Machine-learning estimates, not calculations

Q: What does ML-predicted HSE06 give for a complex of B substituting for Al and interstitial Be in α-Al2O3 (remark: shallow levels aren't counted)?
A: The thermodynamic charge transition level (0/-1) from the valence band is 7.18 eV.

Q: What does surrogate HSE06 give for an extra Cu atom between lattice sites with one Ca atom in place of a host La atom as its nearest neighbour in rhombohedral LaAlO3 (remark: shallow levels aren't counted)?
A: The ε(0/-2) above the valence band maximum is 5.15 eV.

Q: What does estimated HSE06 give for hafnium in place of one gallium atom next to an oxygen atom occupying an arsenic site in zinc-blende GaAs (remark: shallow levels aren't counted)?
A: The location of ε(+2/0) above the valence band edge is 0.43 eV.

Task: estimate the estimated HSE06 result for the nearest-neighbour configuration of Y substituting for Hf and substitutional S on the O site in baddeleyite-type HfO2 (remark: shallow levels aren't counted).
Answer: transition level above valence band (+3/+1) 1.7 eV